Learned estimates of DFT results (not simulated directly):

Calculations on Mg5Au2Zn4 in C2/m, No. 12 with ML-r2SCAN meta-GGA yield a cohesive energy E_c of 2.16 eV/atom. Calculations on Ti4AuC2Sb in P-6m2, No. 187 with ML-r2SCAN meta-GGA yield a cohesive energy E_c of 5.77 eV/atom. With ML-r2SCAN meta-GGA, we obtain for Fe3Ni2B9Rh in C2/m, No. 12 a cohesive energy E_c of 5.78 eV/atom. With ML-r2SCAN meta-GGA, we obtain for Sc4Ni2Pt3C3 in P4/nmm, No. 129 a cohesive energy E_c of 6.20 eV/atom. With ML-r2SCAN meta-GGA, we obtain for Hf4Cr3GaNiW4 in P63/mmc, No. 194 a cohesive energy E_c of 6.02 eV/atom. Calculations on Co5As4RuS4 in F-43m, No. 216 with ML-r2SCAN meta-GGA yield a cohesive energy E_c of 4.14 eV/atom. With ML-r2SCAN meta-GGA, we obtain for Sc5Ga4 in C2/m, No. 12 a cohesive energy E_c of 4.13 eV/atom. With ML-r2SCAN meta-GGA, we obtain for PdAg2Cu2 in I4/mmm a cohesive energy E_c of 3.55 eV/atom. Calculations on YZnCu3B in P-4m2, No. 115 with ML-r2SCAN meta-GGA yield a cohesive energy E_c of 4.08 eV/atom. With ML-r2SCAN+rVV10, we obtain for In2SiLi6 in C2/c, No. 15 a cohesive energy E_c of 2.48 eV/atom. With ML-r2SCAN+rVV10, we obtain for Ru2NbMn in Fm-3m, No. 225 a cohesive energy E_c of 6.19 eV/atom. With ML-r2SCAN meta-GGA, we obtain for Zr3Ti4Ni10Bi in I4/mmm a cohesive energy E_c of 5.11 eV/atom.